# Predictions of a model fitted to DFT for possibly hypothetical materials

At the ML-r²SCAN+rVV10 level, amorphous Zr₀.₆₁Y₀.₃₉O₁.₈₀₅ (remark: a learned potential made the glass) shows a density of 5.39 g/cm³.

According to ML-r2SCAN, Al₃Te₅ in P2₁/c has a r2SCAN high-frequency relative permittivity of 7.07.

According to ML-r²SCAN+rVV10 with HSE06 band edges, the Ag₄SiO₄(101) (P4₂/n)/CaF₂(111) (Fm-3m) heterojunction has a valence-band offset (Ag₄SiO₄ minus CaF₂) of 3.75 eV.

At the ML-r2SCAN level, HfMnSi₂ in Pbam shows a formation energy from the elements of -0.60 eV per atom.

At the ML-r²SCAN+rVV10 level, monolayer arsenene on VTe2 shows an unrelaxed work of separation W_sep of 0.26 J m⁻².

At the ML-r2SCAN level, CaNi₃Sn₂ in P6₃/mmc shows a formation energy from the elements of -0.30 eV per atom.

At the ML-r2SCAN level, Ca₂HgO₃ in P-3m1 shows a Tr(κ_L)/3 of the isotopically pure material at 300 K (BTE, r2SCAN functional) of 6.3 W/(m K).

At the ML-r2SCAN level, Co6Sn5B2 in P-62m shows a compression modulus of 151 GPa.

According to ML-HSE06 with spin–orbit coupling, In₀.₆₈₇₅Ga₀.₃₁₂₅As₀.₈₇₅Sb₀.₁₂₅/MgS on InP(001) (remark: this method failed a lab check) has a valence-band offset (In₀.₆₈₇₅Ga₀.₃₁₂₅As₀.₈₇₅Sb₀.₁₂₅ minus MgS) of 2.39 eV.

At the ML-r²SCAN+rVV10 level, V₅Hg₅SbTe₁₁ in P1 shows a formation energy from the elements of -0.29 eV per atom.

According to ML-r²SCAN+rVV10 with HSE06 band edges, Ho on Zn's site in CdZnSe2 in P-4m2 (remark: further charges may be stable; 4f levels left out) has a (+/0) charge transition level above the VBM of 1.82 eV.

According to ML-r2SCAN, the Au–Pt antisite pair in PdPt₄Au in C2/m (charge: 0) has a defect formation energy E_form of a closely spaced antisite pair of -0.05 eV.

According to an ML model of a dielectric-dependent hybrid with spin–orbit coupling, β-Ga₂O₃/β-Al₀.₂₅Ga₁.₇₅O₃ on β-Al₀.₇₅In₀.₅Ga₀.₇₅O₃(010) (remark: this method failed a lab check) has a conduction-band offset (β-Al₀.₂₅Ga₁.₇₅O₃ minus β-Ga₂O₃) of 0.23 eV.

At the ML-r²SCAN+rVV10 with HSE06 band edges level, the XeIF₇(001) (I4/m)/GaF₃(01-12) (R-3c) heterojunction shows a valence-band offset (XeIF₇ minus GaF₃) of 2.15 eV.

According to ML-r2SCAN, Cr₂Rh₄O₉ in P-3c1 (temperature: 300) has a Tr(κ_L)/3 of the isotopically pure material at 300 K (BTE, r2SCAN functional) of 39 W/(m K).

At the ML-r2SCAN level, the (01-12) surface of LaF3 in R-3c (from the bulk band edges) shows an ionization potential (IP) of 8.85 eV.

At the ML-r²SCAN+rVV10 level, Bi₃ScSe₆ in P2₁/m (remark: without LO-TO splitting) shows a maximum zone-center phonon frequency (no LO-TO splitting) of 220 cm^-1.

At the ML-r²SCAN+rVV10 level, amorphous AlTiOxNy (Al:Ti = 74:26, O:N = 70:30) (remark: a learned potential made the glass) shows an energy of formation ΔE_f of -2.65 eV per atom.

According to ML-r2SCAN, amorphous Zr₀.₅₆Nb₀.₄₄O₂.₂₂ (remark: a learned potential made the glass) has a static k value of 23.5.

At the ML-r2SCAN level, NiIrO₃ in R-3 shows an estimated band gap E_g of 0.00 eV.

According to ML-r2SCAN, a crystalline Co₃Nb/Al₂O₃ gate stack (remark: a learned potential made the glass) has an unrelaxed work of separation of 2.63 J m⁻².

According to ML-r²SCAN+rVV10, ordered Ta₀.₅Nb₁.₅O₅ in P4/n (remark: without LO-TO splitting) has a maximum zone-center phonon frequency (no LO-TO splitting) of 973 cm^-1.

According to ML-r²SCAN+rVV10 with HSE06 band edges, HoHg(100) (Pm-3m) on BaSnO₃(100) (Pm-3m) (remark: this method failed a lab check; 4f levels left out) has an n-type barrier height of -0.95 eV.

At the ML-r²SCAN+rVV10 level, the (001) surface of Pb2RuI6 in P-4 shows an E_surf of 0.20 J m⁻².